Wherever a method is named below, the value is a machine-learned estimate of what it would give, not a calculation or measurement. Some random noise has been added.

For a substitutional P atom at an interface site in the YAs/Si(001) stack (remark: an idealized interface), the interfacial segregation energy (energy at the preferred interface site, taking the semiconductor interior as zero) expected from surrogate r2SCAN is about -0.9 eV.
Note on an overlayer of V(110) on Zr-ended Zr2SnC(0001) (211 MAX structure) with Mn impurities at 5.1e14 cm⁻² at the buried interface (remark: not checked against measurements): work of separation (relaxed separated slabs minus the joined interface, per unit area, with the impurity on its preferred side) with surrogate r2SCAN is about 3.47 J/m².
Modelling a complex of the W_Ge substitutional defect and the Si monovacancy at nearest-neighbour separation in SiGe, ordered as zinc blende (the real alloy is random) with surrogate HSE06, one finds that the binding energy (energy released when two neutral defects form a neutral pair) is 1.9 eV.
Q: What is the surrogate r2SCAN energy of segregation (dopant at the optimal interface site minus dopant in the semiconductor) for the Te-on-Si substitution at the interface of amorphous Ta0.8Zr0.2O2.4 on SiGe3(001) (remark: an idealized interface; a learned potential made the glass)? A: -1.6 eV.
Based on surrogate HSE06, the binding energy (separated minus paired, all defects neutral) for interstitial Mn immediately neighbouring Ti on a host lattice site in Ge (Fd-3m) is estimated at 2.9 eV.
Within surrogate HSE06, the binding energy of the added interstitial for an interstitial Ag atom attached to the vacancy-dopant cluster Sb2V in silicon (remark: all defects neutral) comes to 3.5 eV.
For the complex binding energy (sum of the two neutral formation energies minus that of the neutral pair) of Sb occupying one S site directly beside Cl on the S sublattice in bulk 2H-WS2, surrogate HSE06 yields about 0.84 eV.
At the surrogate r2SCAN level, the relaxed film-substrate work of separation for the CoAl(110)/C54-type TiSi2(001) interface after the addition of N at a dose of 1.1e15 cm^-2 (remark: not checked against measurements) is about 1.75 J/m2.
For Be on a host lattice site at the interface of NbO on Si(111) (remark: an idealized interface), surrogate r2SCAN gives the interface segregation energy as -2.7 eV.
The solute segregation energy (energy with the dopant at its preferred interface site less that with it in the semiconductor) that surrogate r2SCAN assigns to interstitial Zn sitting between the VGe2 (CrSi2 type) film and the SiGe(110) surface (remark: an idealized interface) is about -1.9 eV.
For a system consisting of an overlayer of Cu(111) on baddeleyite-type HfO2(111) with a sheet density of 1.2e15 Mn atoms per cm² at the buried interface (remark: not checked against measurements), the surrogate r2SCAN relaxed work of adhesion is 2.0 J/m2.
For the impurity-modified work of separation of Ag(001) deposited over 1 ML of Ti on PtCoO2(01-12) (delafossite structure) (remark: not checked against measurements), surrogate r2SCAN yields 2.50 J/m².
The surrogate r2SCAN prediction for the segregation energy (best interface site versus semiconductor bulk, negative values favour pile-up) of a substitutional Te atom sitting between the Hf3Ge2 (U3Si2 type) film and the Ge(110) surface (remark: an idealized interface) is -2.78 eV.
For interstitial B immediately neighbouring the Sc interstitial in silicon (remark: all defects neutral), surrogate HSE06 gives the pairwise binding energy as about 1.5 eV.
Within the surrogate r2SCAN approximation, the bulk-to-interface transfer energy (dopant energy at the best interface site minus that in the semiconductor) for the Ga-on-Si substitution at the interface of Hf2Cu on Si(001) (remark: an idealized interface) takes the value about -1.2 eV.
Checked the surrogate HSE06 binding energy (energy released when two neutral defects form a neutral pair) for polar orthorhombic HfO2 with interstitial Ti sitting right next to Br occupying one O site and got about -0.6 eV.
